Estimated by a model fitted to DFT

At the estimated r2SCAN+rVV10 level, InS(101) [Pnnm] covered by Ti$_{2}$O(01$\bar{1}$1) [P$\bar{3}$m1] (remark: this method failed a lab check: work of separation) shows a work of separation (WoS) of 2.33 J m⁻².

At the estimated r2SCAN+rVV10 level, CaAgP(0001) [P$\bar{6}$2m] covered by LaSn$_{3}$(111) [Pm$\bar{3}$m] (remark: this method failed a lab check: work of separation) shows a work of separation (WoS) of 0.85 J m⁻².

At the estimated r2SCAN+rVV10 level, LaH$_{2}$(110) [Fm$\bar{3}$m] covered by CuMnAs(100) [P4/nmm] shows a work of separation (WoS) of 1.45 J m⁻².

At the estimated r2SCAN+rVV10 level, I4/mmm In(001) on F-43m SiC(110) (remark: this method failed a lab check: work of separation) shows a work of separation (WoS) of 1.89 J m⁻².

At the estimated r2SCAN+rVV10 level, LuMg(110) [Pm$\bar{3}$m] covered by WB(112) [I4$_{1}$/amd] shows a work of separation (WoS) of 3.42 J m⁻².

According to estimated r2SCAN+rVV10, CoSi$_{2}$(110) [Fm$\bar{3}$m] covered by HfB$_{2}$(10$\bar{1}$1) [P6/mmm] has a work of separation (WoS) of 3.58 J m⁻².

At the estimated r2SCAN+rVV10 level, R-3m Ti8C5(0001) on Fm-3m LaSe(100) shows a work of separation (WoS) of 2.04 J m⁻².

According to estimated r2SCAN+rVV10, LaVO$_{4}$(001) [P2$_{1}$/c] covered by CoSi$_{2}$(111) [Fm$\bar{3}$m] (remark: this method failed a lab check: work of separation) has a work of separation (WoS) of 1.01 J m⁻².

According to estimated r2SCAN+rVV10, P4132 Nb3Al2C(110) on F-43m GaAs(110) (remark: this method failed a lab check: work of separation) has a work of separation (WoS) of 2 J m⁻².

According to estimated r2SCAN+rVV10, P4/mmm TiAl(001) on P4/mmm K2PtCl4(111) (remark: this method failed a lab check: work of separation) has a work of separation (WoS) of 2.65 J m⁻².

According to estimated r2SCAN+rVV10, TeO$_{2}$(100) [P4$_{1}$2$_{1}$2] covered by Nb$_{2}$C(100) [Pnma] (remark: this method failed a lab check: work of separation) has a work of separation (WoS) of 4.04 J m⁻².

According to estimated r2SCAN+rVV10, the Mo-terminated SrMoO$_{3}$(001) (cubic perovskite structure)/Ce(001) interface (remark: this method has passed no lab check, and failed one on pairs that react) has an interfacial cleavage energy of 2.86 J m⁻².

At the estimated r2SCAN+rVV10 level, Zn$_{2}$SnO$_{4}$(100) [Imma] [spinel (110)] covered by Ni$_{2}$Si(001) [Pnma] (remark: this method failed a lab check: work of separation) shows a work of separation (WoS) of 2.11 J m⁻².

At the estimated r2SCAN+rVV10 level, InAs(111)A [F$\bar{4}$3m] covered by GeSb$_{2}$Te$_{4}$(0001) [R$\bar{3}$m] shows a work of separation (WoS) of 0.37 J m⁻².

At the estimated r2SCAN+rVV10 level, the LaPO$_{4}$(001) (monazite structure)/AgMg(110) interface (remark: this method failed a lab check: a work of adhesion's change between two substrates) shows an interfacial cleavage energy of 0.76 J m⁻².

At the estimated r2SCAN+rVV10 level, BaCu$_{2}$O$_{2}$(001) [I4$_{1}$/amd] covered by YGe$_{3}$(010) [Cmcm] (remark: this method failed a lab check: work of separation) shows a work of separation (WoS) of 2.45 J m⁻².